Surrogate-model predictions

surrogate HSE06 hybrid DFT gives a complex of the lithium interstitial and the oxygen interstitial in zinc blende gallium monoarsenide (F-43m) a binding energy of the complex for EF = Ev + Eg/2 (positive = bound) of 0.26 eV.
ML-predicted HSE06 hybrid DFT gives As on Ga's site next to Zr on Ga's site in wurtzite GaN (P63mc) (remark: shallow levels aren't counted) a (+3/+1) CTL above the VBM of 1.88 eV.
surrogate r2SCAN meta-GGA predicts that Sr migration by the vacancy mechanism in SiC (P63mc) (4H, on Si's site, paired with a vacancy of Si, charge +2) has a migration barrier of 4.72 eV.
ML-predicted HSE06 hybrid DFT predicts that a complex of a gallium substitutional on silicon and the iron interstitial in β-trisilicon tetranitride has a binding energy of the complex for neutral pair from neutral constituents (positive = bound) of 3.48 eV.
ML-HSE06 hybrid DFT gives a complex of chlorine at a substitutional site and sulfur at a substitutional site in diamond-cubic germanium a binding energy of the complex for neutral pair from neutral constituents (positive = bound) of 1.15 eV.
estimated HSE06 hybrid DFT gives a complex of an indium substitutional on hafnium and a tellurium substitutional on oxygen in monoclinic hafnium(IV) oxide (P21/c) (remark: shallow levels aren't counted) a (−1/−2) CTL below the CBM of 0.01 eV.
ML-HSE06 hybrid DFT gives a complex of a lanthanum substitutional on germanium and a germanium vacancy in rutile germanium(IV) oxide a binding energy of the complex for (La_Ge-V_Ge)^{-5} formed from La_Ge^{-1} + V_Ge^{-4} (positive = bound) of -0.36 eV.
ML-estimated HSE06 hybrid DFT gives P on O's site next to interstitial O in bixbyite In2O3 (Ia-3) (remark: shallow levels aren't counted) a (+3/+1) CTL above the VBM of 1.93 eV.
ML-r2SCAN meta-GGA gives V_Al-mediated Ta_Al diffusion in corundum aluminum(III) oxide (triply negative) a migration barrier of 2.77 eV.
surrogate HSE06 hybrid DFT gives a complex of a zirconium substitutional on gallium and a zirconium substitutional on indium in indium gallium zinc oxide (P2/m) (long-range-ordered alloy) a binding energy of the complex for (Zr_Ga-Zr_In)^{+2} formed from Zr_Ga^{+1} + Zr_In^{+1} (positive = bound) of -0.07 eV.
ML-HSE06 hybrid DFT gives a complex of an iron substitutional on zirconium and a titanium substitutional on hafnium in ordered Hf0.5Zr0.5O2 (Pc) (long-range-ordered alloy) a binding energy of the complex for (Fe_Zr-Ti_Hf)^{-2} formed from Fe_Zr^{-2} + Ti_Hf^{0} (positive = bound) of 0.2 eV.
estimated HSE06 hybrid DFT gives a complex of a barium substitutional on zirconium and a nitrogen substitutional on oxygen in monoclinic zirconium(IV) oxide a binding energy of the complex for (Ba_Zr-N_O)^{-3} formed from Ba_Zr^{-2} + N_O^{-1} (positive = bound) of -0.72 eV.